Estimated by a model fitted to DFT

Within surrogate r2SCAN+rVV10, Zr5Si3(0001) on a Si(111) substrate (remark: this method failed a lab check: work of separation) is found to have a work of separation of 3.3 J/m².
Within surrogate r2SCAN+rVV10, Pd13Te3(111) on a LaNi2(111) substrate is found to have a work of separation of 3.2 J/m².
Within surrogate r2SCAN+rVV10, Fm-3m Co2FeAl(111) on Pbcn Mo2C(101) is found to have a work of separation of 4.9 J/m².
ScTaO4(110) on a CuBS2(101) substrate was studied in surrogate r2SCAN+rVV10, where its work of separation equals 0.8 J/m².
Nb2C(201) on a ScAlN2(100) [wurtzite (11-20)] substrate was studied in surrogate r2SCAN+rVV10 (remark: this method failed a lab check: work of separation), where its work of separation equals 2.3 J/m².
Within surrogate r2SCAN+rVV10, Ca3SnO(110) on a BeF2(10-11) substrate is found to have a work of separation of 1.2 J/m².
Pm-3m Ti3AlC(111) on P42/mnm MoO2(100) was studied in surrogate r2SCAN+rVV10, where its work of separation equals 3.9 J/m².
Within surrogate r2SCAN+rVV10, KDyS2(0001) on an AlInN2(010) [wurtzite (10-10)] substrate is found to have a work of separation of 0.4 J/m².
Hf5Te4(100) on a TiPtGe(110) substrate was studied in surrogate r2SCAN+rVV10 (remark: this method failed a lab check: work of separation), where its work of separation equals 1.5 J/m².
Within surrogate r2SCAN+rVV10, TaC(100) on a B6P(10-11) substrate (remark: this method failed a lab check: work of separation) is found to have a work of separation of 2 J/m².
Within surrogate r2SCAN+rVV10, NiSb2(010) on a ZnSiN2(100) substrate (remark: this method failed a lab check: work of separation) is found to have a work of separation of 1.1 J/m².
Fm-3m CaF2(110) on I4/mmm Sr3Ti2O7(001) was studied in surrogate r2SCAN+rVV10, where its work of separation equals 0.6 J/m².
Within surrogate r2SCAN+rVV10, Ag3PS4(010) on a La3TaO7(110) substrate is found to have a work of separation of 0.8 J/m².
Within surrogate r2SCAN+rVV10, P63/mmc CuS(0001) on P63mc ZnS(0001)A (remark: this method failed a lab check: work of separation) is found to have a work of separation of 0.5 J/m².
TaSb2(20-1) on a Pd(111) substrate was studied in surrogate r2SCAN+rVV10, where its work of separation equals 2.9 J/m².
ZnV2O6(001) on a CdCl2(0001) substrate was studied in surrogate r2SCAN+rVV10, where its work of separation equals 0.2 J/m².